Output of a DFT surrogate for possibly hypothetical materials (not first-principles results)

## BaRhNbO$_{6}$ (space group C2), (201)-oriented surface
ML-r²SCAN results
r2SCAN-calculated fluorine adsorption energy ΔE_F: 0.2 eV

## Fr$_{2}$Ca(SeO$_{4}$)$_{2}$ (space group R$\bar{3}$m)
ML-HSE results
high-frequency dielectric constant: 2.7

## Cs$_{2}$AuF$_{6}$ (space group C2/m)
ML-r²SCAN results
bulk modulus B: 21 GPa

## KLiSrBr$_{4}$ (space group P2$_{1}$/m)
ML-r²SCAN+rVV10 results
estimated electronic band gap: 4.9 eV

## α-Zn$_{2}$SiO$_{4}$(11$\bar{2}$0) covered by hexagonal MoC(10$\bar{1}$0)
ML-r²SCAN+rVV10 with HSE06 band edges results
remark: this method failed a lab check
electron barrier height: 1.7 eV

## Ru(10$\bar{1}$0) contact to 1L Bi$_{2}$Se$_{3}$
ML-r²SCAN+rVV10 results
work per unit area to rigidly separate the interface: 4.4 J/m^2

## Ce$_{2}$CuSi$_{4}$Ag$_{7}$ (space group P2/m)
ML-r²SCAN results
plasma frequency: 3.1 eV

## Ba$_{2}$Ga$_{2}$O$_{5}$ (space group Ima2), Ga and Ba on each other's sites, charge: 0
ML-r²SCAN results
E$_{f}$ (close antisite pair): 3.5 eV

## Zn$_{0.4375}$Cd$_{0.5625}$Se$_{0.75}$Te$_{0.25}$–In$_{0.875}$Al$_{0.125}$As$_{0.75}$P$_{0.25}$ heterointerface, (001) orientation, at the in-plane lattice constant of InP
ML-HSE06 + spin-orbit coupling results
remark: this method failed a lab check
VBO (Zn$_{0.4375}$Cd$_{0.5625}$Se$_{0.75}$Te$_{0.25}$ relative to In$_{0.875}$Al$_{0.125}$As$_{0.75}$P$_{0.25}$): -0.3 eV

## Zn (space group P6/mmm), dilute Si solute
ML-r²SCAN results
solution energy relative to the elemental solute: 0.8 eV

## MgS–Ga$_{0.875}$In$_{0.125}$As heterointerface, (110) orientation, at the in-plane lattice constant of GaAs
ML-HSE06 + spin-orbit coupling results
remark: this method failed a lab check
CBO (In$_{0.125}$Ga$_{0.875}$As relative to MgS): -0.7 eV

## ScNiB$_{3}$ (space group P$\bar{6}$m2)
ML-r²SCAN results
heat of formation: -0.6 eV atom⁻¹

## BL WAg$_{2}$S$_{4}$
ML-r²SCAN+rVV10 results
remark: this method failed a lab check
W$_{sep}$: 0.24 J/m^2

## amorphous Al$_{2}$O$_{3}$–RhV interface
ML-r²SCAN results
remark: a learned potential made the glass; this method failed a lab check
effective work function: 4.3 eV

## GaN covered by amorphous Lu$_{0.9}$Ca$_{0.1}$O$_{1.45}$
ML-r²SCAN with hybrid band edges results
remark: a learned potential made the glass; this method failed a lab check
CBO (Lu$_{0.9}$Ca$_{0.1}$O$_{1.45}$ relative to GaN): 1.3 eV

## ordered K$_{1.5}$Cs$_{0.5}$FeO$_{4}$ (space group P2$_{1}$/c)
ML-r²SCAN+U and HSE06 results
high-frequency dielectric constant: 2.8

## LiNpP2 (space group P4/nmm), (102) surface
ML-r²SCAN results
work function φ: 3.7 eV

## SrHfS$_{3}$ (space group Pnma), temperature: 300
ML-r²SCAN+rVV10 results
isotropic average of the lattice thermal conductivity tensor at 300 K without isotopic disorder (phonon Boltzmann equation, r2SCAN meta-GGA): 2.3 W/(m K)

## CsCuSe2 (space group Pmmm), (011) surface
ML-r²SCAN results
work function φ: 4.1 eV

## Ge3Te2Se (space group P-3m1)
ML-r²SCAN results
m$_{h}$: 0.12 m_e

## ScAgGa$_{2}$ (space group Pnma)
ML-r²SCAN results
plasma frequency: 2.0 eV

## ZnGa$_{2}$GeAsP$_{3}$ (space group P2$_{1}$2$_{1}$2$_{1}$)
ML-r²SCAN results
heat of formation: -0.4 eV atom⁻¹

## Ta$_{3}$Tl$_{2}$VCu$_{3}$F$_{30}$ (space group P4mm)
ML-r²SCAN+rVV10 results
bulk modulus B: 40 GPa

## Cu$_{2}$CdGeS$_{4}$ (space group Pmn2$_{1}$)
ML-r²SCAN results
low-frequency dielectric constant: 10